Estimates, from a fitted model

For each compound: ML-estimated band gap E_g [eV]; ML-estimated heat conductivity [W/(m K)]; ML-estimated bulk modulus [gigapascals]; ML-estimated volume per atom [Å³/atom]; ML-estimated Debye characteristic temperature [K]
BiSrSe3: 0.71 0.66 43 29 185
Al0.7Ga0.3As0.56Sb0.44: 1.47 9.3 66 25 325
Ca0.51Sr0.49B2S4 (Cccm): 3.53 2.18 40 19.7 325
SnCu2MgSe4: 1.18 2.66 56 24 238
Cu2K2TeS4: 1.57 0.91 28 24 221
Sr8.007Ge1.643Sn0.4Sb7.949S24: 1.76 0.69 34 26 236
KBa2CoI2O3: 2.93 1.32 31 26 178
Sr2MnGe2S6O0.92N0.08: 3.13 1.11 48 23 270
Cr0.5424Al0.3616Nb4S8: 0.17 2.56 100 18.5 375
BaBe2P2: 1.17 4.01 66 18.3 431
SrIr4In2As0.03Ge3.97: 0.24 2.92 140 18.9 277
Ag2Ga2ZrS6: 2.13 0.72 46 21 247
Cs2P2PdS6: 2.13 0.95 13 29 156
Y0.1Ga0.9N: 3.19 13.1 180 12.1 562
Ca10Si16B6O51: 7.82 2.61 110 11.4 649
Y4Cd3TeS8: 2.43 1.72 63 26 244
SnK4As3: 1.00 0.99 19 33 182
Ba3Co0.9Ir1.1O6: 0.59 1.69 110 15.5 286
BaCrOP: 0.60 3.52 72 18.8 317
Na3EuO9Si3: 3.49 3.39 77 13.2 453
Na1.6Li0.4ZrTeO6: 3.84 2.66 120 11.8 549
V4Al2Ba3O16 (P21/c): 3.01 1.91 67 14.4 392
FeIr3.7Rh0.3S8: 0.56 6.7 120 16.9 315
Cd0.2Ga0.72Sb0.8Te0.28: 0.70 3.55 53 30 229
Cs2Al4Cu4Br9: 3.25 0.65 15 29 146
SmBTa2O8: 4.43 2.28 170 11.9 429
Li0.95Mg0.05Ge1.89Ga0.11N3: 3.83 16.3 140 11.3 631
Cu3F3BiS3: 1.14 1.24 59 16.5 231
BiLi3F6 (P21/c): 4.93 1.17 45 11.6 349
Sr2EuSb2: 0.99 1.93 34 37 197
Sc3MoAg9Se11: 1.00 0.397 48 23 172
GeTe0.97S0.03: 0.67 1.57 36 27 212